{"formula": "β-(Al₀.₆₂₅Ga₀.₃₇₅)₂O₃/β-(In₀.₁₂₅Ga₀.₈₇₅)₂O₃ heterojunction, pseudomorphic on β-Al₀.₂₅Ga₁.₇₅O₃(010)", "xc": "an ML model of a dielectric-dependent hybrid + spin-orbit coupling", "remark": "this method failed a lab check", "conduction-band edge of β-In₀.₂₅Ga₁.₇₅O₃ above that of β-Al₁.₂₅Ga₀.₇₅O₃ [eV]": -1.57}
{"formula": "K0.5Ag0.5NbO3/SrSnO3 on SrTiO3(001)", "xc": "an ML model of a dielectric-dependent hybrid + spin-orbit coupling", "remark": "this method failed a lab check", "conduction-band edge of SrSnO₃ above that of K₀.₅Ag₀.₅NbO₃ [eV]": 0.99}
{"formula": "La₀.₅Bi₀.₅Ga₀.₅Sc₀.₅O₃/KTa₀.₅Nb₀.₅O₃ heterojunction, pseudomorphic on PrScO₃(001)", "xc": "an ML model of a dielectric-dependent hybrid + spin-orbit coupling", "remark": "this method failed a lab check", "conduction-band edge of KTa₀.₅Nb₀.₅O₃ above that of La₀.₅Bi₀.₅Ga₀.₅Sc₀.₅O₃ [eV]": -1.38}
{"formula": "β-Al1.25Ga0.75O3/β-Al1.5Ga0.5O3 on β-Ga2O3(001)", "xc": "an ML model of a dielectric-dependent hybrid + spin-orbit coupling", "remark": "this method failed a lab check", "conduction-band edge of β-Al₁.₅Ga₀.₅O₃ above that of β-Al₁.₂₅Ga₀.₇₅O₃ [eV]": 0.16}
{"formula": "KTa₀.₂₅Nb₀.₇₅O₃/PbHfO₃ heterojunction, pseudomorphic on SrTiO₃(001)", "xc": "an ML model of a dielectric-dependent hybrid + spin-orbit coupling", "remark": "this method failed a lab check", "conduction-band edge of PbHfO₃ above that of KTa₀.₂₅Nb₀.₇₅O₃ [eV]": 0.87}
{"formula": "β-(Al₀.₇₅Ga₀.₂₅)₂O₃/β-(Al₀.₇₅In₀.₂₅)₂O₃ heterojunction, pseudomorphic on β-Al₀.₅Ga₁.₅O₃(010)", "xc": "an ML model of a dielectric-dependent hybrid + spin-orbit coupling", "remark": "this method failed a lab check", "conduction-band edge of β-Al₁.₅In₀.₅O₃ above that of β-Al₁.₅Ga₀.₅O₃ [eV]": -0.76}
{"formula": "β-Ga₂O₃/β-AlGaO₃ heterojunction, pseudomorphic on β-In₀.₂₅Ga₁.₇₅O₃(001)", "xc": "an ML model of a dielectric-dependent hybrid + spin-orbit coupling", "remark": "this method failed a lab check", "conduction-band edge of β-AlGaO₃ above that of β-Ga₂O₃ [eV]": 0.85}
{"formula": "β-(In₀.₁₂₅Ga₀.₈₇₅)₂O₃/β-(Al₀.₇₅Ga₀.₂₅)₂O₃ heterojunction, pseudomorphic on β-Al₁.₅In₀.₅O₃(001)", "xc": "an ML model of a dielectric-dependent hybrid + spin-orbit coupling", "remark": "this method failed a lab check", "conduction-band edge of β-Al₁.₅Ga₀.₅O₃ above that of β-In₀.₂₅Ga₁.₇₅O₃ [eV]": 1.44}
{"formula": "β-AlIn₀.₂₅Ga₀.₇₅O₃/β-Ga₂O₃ heterojunction, pseudomorphic on β-Al₀.₅Ga₁.₅O₃(010)", "xc": "an ML model of a dielectric-dependent hybrid + spin-orbit coupling", "remark": "this method failed a lab check", "conduction-band edge of β-Ga₂O₃ above that of β-AlIn₀.₂₅Ga₀.₇₅O₃ [eV]": -0.62}
{"formula": "β-(Al₀.₇₅In₀.₂₅)₂O₃/β-Al₁.₂₅In₀.₅Ga₀.₂₅O₃ heterojunction, pseudomorphic on β-Lu₂O₃(−201)", "xc": "an ML model of a dielectric-dependent hybrid + spin-orbit coupling", "remark": "this method failed a lab check", "conduction-band edge of β-Al₁.₂₅In₀.₅Ga₀.₂₅O₃ above that of β-Al₁.₅In₀.₅O₃ [eV]": -0.36}
{"formula": "NaTa₀.₂₅Sb₀.₇₅O₃/BaTiO₃ heterojunction, pseudomorphic on KNbO₃(001)", "xc": "an ML model of a dielectric-dependent hybrid + spin-orbit coupling", "remark": "this method failed a lab check", "conduction-band edge of BaTiO₃ above that of NaTa₀.₂₅Sb₀.₇₅O₃ [eV]": 0.28}
{"formula": "β-Al₀.₂₅In₀.₅Ga₁.₂₅O₃/β-AlIn₀.₂₅Ga₀.₇₅O₃ heterojunction, pseudomorphic on β-Al₀.₇₅Ga₁.₂₅O₃(010)", "xc": "an ML model of a dielectric-dependent hybrid + spin-orbit coupling", "remark": "this method failed a lab check", "conduction-band edge of β-AlIn₀.₂₅Ga₀.₇₅O₃ above that of β-Al₀.₂₅In₀.₅Ga₁.₂₅O₃ [eV]": 1.01}
{"formula": "Ba₀.₅Sr₀.₅Zr₀.₇₅Ti₀.₂₅O₃/PbZr₀.₅Sn₀.₅O₃ heterojunction, pseudomorphic on PbHfO₃(001)", "xc": "an ML model of a dielectric-dependent hybrid + spin-orbit coupling", "remark": "this method failed a lab check", "conduction-band edge of PbZr₀.₅Sn₀.₅O₃ above that of Ba₀.₅Sr₀.₅Zr₀.₇₅Ti₀.₂₅O₃ [eV]": -0.11}
{"formula": "KNbO₃/SrZrO₃ heterojunction, pseudomorphic on LaScO₃(001)", "xc": "an ML model of a dielectric-dependent hybrid + spin-orbit coupling", "remark": "this method failed a lab check", "conduction-band edge of SrZrO₃ above that of KNbO₃ [eV]": 2.50}
{"formula": "PbHf₀.₅Ge₀.₅O₃/BaSn₀.₂₅Ti₀.₇₅O₃ heterojunction, pseudomorphic on PbHfO₃(001)", "xc": "an ML model of a dielectric-dependent hybrid + spin-orbit coupling", "remark": "this method failed a lab check", "conduction-band edge of BaSn₀.₂₅Ti₀.₇₅O₃ above that of PbHf₀.₅Ge₀.₅O₃ [eV]": -0.74}
{"formula": "SrHf0.5Sn0.5O3/SrSnO3 on SrZr0.75Hf0.25O3(001)", "xc": "an ML model of a dielectric-dependent hybrid + spin-orbit coupling", "remark": "this method failed a lab check", "conduction-band edge of SrSnO₃ above that of SrHf₀.₅Sn₀.₅O₃ [eV]": -2.65}
{"formula": "K0.5Na0.5SbO3/KNbO3 on K0.5Ag0.5TaO3(001)", "xc": "an ML model of a dielectric-dependent hybrid + spin-orbit coupling", "remark": "this method failed a lab check", "conduction-band edge of KNbO₃ above that of K₀.₅Na₀.₅SbO₃ [eV]": 1.35}
{"formula": "Ba₀.₅Pb₀.₅ZrO₃/KNb₀.₂₅Sb₀.₇₅O₃ heterojunction, pseudomorphic on LaAl₀.₅Ga₀.₅O₃(001)", "xc": "an ML model of a dielectric-dependent hybrid + spin-orbit coupling", "remark": "this method failed a lab check", "conduction-band edge of KNb₀.₂₅Sb₀.₇₅O₃ above that of Ba₀.₅Pb₀.₅ZrO₃ [eV]": -1.63}
{"formula": "Ba₀.₅Sr₀.₅ZrO₃/CaHfO₃ heterojunction, pseudomorphic on SrZrO₃(001)", "xc": "an ML model of a dielectric-dependent hybrid + spin-orbit coupling", "remark": "this method failed a lab check", "conduction-band edge of CaHfO₃ above that of Ba₀.₅Sr₀.₅ZrO₃ [eV]": 1.06}
{"formula": "PbHf₀.₅Ge₀.₅O₃/BaTiO₃ heterojunction, pseudomorphic on KNbO₃(001)", "xc": "an ML model of a dielectric-dependent hybrid + spin-orbit coupling", "remark": "this method failed a lab check", "conduction-band edge of BaTiO₃ above that of PbHf₀.₅Ge₀.₅O₃ [eV]": -0.49}
{"formula": "LaScO3/PbTiO3 on SrTiO3(001)", "xc": "an ML model of a dielectric-dependent hybrid + spin-orbit coupling", "remark": "this method failed a lab check", "conduction-band edge of PbTiO₃ above that of LaScO₃ [eV]": -2.82}
{"formula": "NaTaO3/KNbO3 on La0.5Bi0.5AlO3(001)", "xc": "an ML model of a dielectric-dependent hybrid + spin-orbit coupling", "remark": "this method failed a lab check", "conduction-band edge of KNbO₃ above that of NaTaO₃ [eV]": -1.18}
{"formula": "Ba₀.₅Sr₀.₅TiO₃/CaZr₀.₇₅Ti₀.₂₅O₃ heterojunction, pseudomorphic on NaNbO₃(001)", "xc": "an ML model of a dielectric-dependent hybrid + spin-orbit coupling", "remark": "this method failed a lab check", "conduction-band edge of CaZr₀.₇₅Ti₀.₂₅O₃ above that of Ba₀.₅Sr₀.₅TiO₃ [eV]": 1.09}
{"formula": "K0.5Ag0.5TaO3/AgTaO3 on SrTiO3(001)", "xc": "an ML model of a dielectric-dependent hybrid + spin-orbit coupling", "remark": "this method failed a lab check", "conduction-band edge of AgTaO₃ above that of K₀.₅Ag₀.₅TaO₃ [eV]": 0.09}